Learned estimates of DFT results for materials that may not exist (not simulated directly).

crystal & space group & system & method & result \\
\hline
Ce1 H6 Rb1 Ru1(110) surface & F4̄3m, #216 & from the bulk band edges & ML-HSE & IP 4.3 eV \\
C₁₄H₁₀O₄F₂ & C2/c, #15 & - & ML-r2SCAN+rVV10 & me* 5 m_e \\
B3 S1 Sb2 & P3̄m1, #164 & - & ML-r²SCAN & bulk elastic modulus 45 GPa \\
Mg1 P1 Te3 & R3̄, #148 & V_Mg migration, ion charge: 2, path: the easiest & ML-HSE06 on a learned potential's paths & activation energy for migration 1.0 eV \\
Cs2 K1 S4 Ta1 & I4̄2m, #121 & - & ML-HSE & estimated band gap 3.6 eV \\
Al2 Nb6 O21 Pb3 Ru3(101) surface & P4/mmm, #123 & - & ML-r²SCAN & vacuum work function 4.5 eV \\
BaAl2As2 & I4/mmm & (101) surface & ML-r²SCAN & vacuum work function 3.5 eV \\
Cr1 Sb2 Sc6 & P6̄2m, #189 & - & ML-r2SCAN+rVV10, quasi-harmonic to first order & r2SCAN-calculated average linear thermal expansivity at T = 300 K 11 10⁻⁶/K \\